Surrogate-model predictions

cadmium(0001) on top of pentatungsten trisilicide (101) (W5Si3 structure) was studied in surrogate r²SCAN+rVV10 (remark: this method has passed no lab check, and failed one on pairs that react), where its W_sep equals 2.2 J/m².
chromium nitride (100) [Fm-3m] with a lead telluride (100) [Fm-3m] overlayer was studied in surrogate r²SCAN+rVV10, where its W_sep equals 0.8 J/m².
P63/mmc Os(10-11) on Fd-3m SrPd2(111) was studied in surrogate r²SCAN+rVV10, where its W_sep equals 3.1 J/m².
Within surrogate r²SCAN+rVV10, lithium antimonide (111) [Fm-3m] with a TbHg(111) [Pm-3m] overlayer (remark: this method failed a lab check: work of separation) is found to have a W_sep of 1.3 J/m².
Within surrogate r²SCAN+rVV10, RbDyO₂(10-14) [R-3m] with a silver pertechnetate (112) [I4₁/a] overlayer is found to have a W_sep of 0.9 J/m².
aluminum(001) on top of titanium disilicide (001) (C54 structure) was studied in surrogate r²SCAN+rVV10 (remark: this method has passed no lab check, and failed one on pairs that react), where its W_sep equals 2.5 J/m².
digallium pentatelluride (101) [I4/m] with a magnesium germanium arsenide (110) [I-42d] overlayer was studied in surrogate r²SCAN+rVV10, where its W_sep equals 0.9 J/m².
Within surrogate r²SCAN+rVV10, palladium monosilicide (011) [Pnma] with a dirhodium phosphide (111) [Fm-3m] overlayer is found to have a W_sep of 2.7 J/m².
Within surrogate r²SCAN+rVV10, cadmium(10-10) [P6₃/mmc] with a terbium monotelluride (100) [Fm-3m] overlayer is found to have a W_sep of 0.8 J/m².
Within surrogate r²SCAN+rVV10, scandium monogermanide (010) [Cmcm] with a PdCoO₂(0001) [R-3m] overlayer is found to have a W_sep of 4.6 J/m².
Within surrogate r²SCAN+rVV10, P63/mmc Ti2InN(0001) on P21/m Pt6Si5(001) is found to have a W_sep of 4.8 J/m².
bismuth oxyselenide (101) [I4/mmm] with a TiRe(111) [Pm-3m] overlayer was studied in surrogate r²SCAN+rVV10 (remark: this method failed a lab check: work of separation), where its W_sep equals 3.1 J/m².